Values estimated by a neural network

With ML-r²SCAN with HSE06's shift, we obtain for amorphous Si75B19Al6 oxide (remark: a learned potential made the glass; this method failed a lab check) an estimated optical gap E$_{opt}$ from Tauc extrapolation of 7.91 eV.